ML-HSE06 predicts that BeRh2O4 in Pnma has a ΔE_f of -1.46 eV atom⁻¹.
ML-r2SCAN predicts that PaAlSr2O6 in Pm, monoclinic has a ΔE_f of -3.50 eV atom⁻¹.
ML-r2SCAN predicts that Ca3Ti4Al8Ni2 in P4/mbm has a ΔE_f of -0.36 eV atom⁻¹.
ML-r2SCAN predicts that LaMg14Bi in Amm2 has a ΔE_f of -0.05 eV atom⁻¹.
ML-r2SCAN gives Ag2BaO4 in I-42d, tetragonal a ΔE_f of -0.97 eV atom⁻¹.
ML-r2SCAN predicts that BaLaInTiO6 in P42/mmc has a ΔE_f of -3.08 eV atom⁻¹.
ML-r2SCAN gives Ni2Ge3 in Fdd2, orthorhombic a ΔE_f of -0.07 eV atom⁻¹.
ML-r2SCAN+U predicts that CuMn4Mg5Ce7O18 in C2/c, monoclinic has a ΔE_f of -2.96 eV atom⁻¹.
ML-r2SCAN predicts that Ni3Ho2Si5 in Ibam, orthorhombic has a ΔE_f of -0.81 eV atom⁻¹.
ML-r2SCAN+U gives RuCoLaBaO6 in P21, monoclinic a ΔE_f of -2.38 eV atom⁻¹.
ML-r2SCAN predicts that KLiZrF6 in P-42m has a ΔE_f of -3.67 eV atom⁻¹.
ML-r2SCAN predicts that MgCaSrBa in P4mm, tetragonal has a ΔE_f of -0.01 eV atom⁻¹.